# Surrogate-model predictions for materials that may not exist (not first-principles results)

ML-r2SCAN shifted to the HSE06 gap predicts that Rb2NaLiSe2 (space group Ibam) has a real part of the refractive index for E ∥ c at 589 nm of 2.05.

ML-r2SCAN+rVV10 shifted to the HSE06 gap predicts that Rb2ZnF4 (space group Pnma) has a real part of the refractive index for E ∥ c at 589 nm of 1.44.

ML-r2SCAN shifted to the HSE06 gap predicts that LiGeBiSe3 (space group P3m1) has a real part of the refractive index for E ∥ c at 589 nm of 4.94.

ML-r2SCAN+rVV10 shifted to the HSE06 gap gives Tl2CClF (space group P3m1) a real part of the refractive index for E ∥ c at 589 nm of 2.46.

ML-r2SCAN shifted to the HSE06 gap gives BiCo3(BO3)4 (space group R32) a real part of the refractive index for E ∥ c at 589 nm of 2.18.

ML-r2SCAN shifted to the HSE06 gap predicts that Pr2ThS5 (space group Pnma) has a real part of the refractive index for E ∥ c at 589 nm of 2.83.

ML-r2SCAN shifted to the HSE06 gap predicts that Ca10(AsO4)6Se (space group P-6m2) has a real part of the refractive index for E ∥ c at 589 nm of 1.80.

ML-r2SCAN shifted to the HSE06 gap predicts that CaAlNbO5 (space group C2/c) has a real part of the refractive index for E ∥ c at 589 nm of 2.01.